| crystal | space group | method | shear modulus [GPa] |
|---|---|---|---|
| Na9Y5V10Ag6O40 | C2/m | ML-r²SCAN | 27 |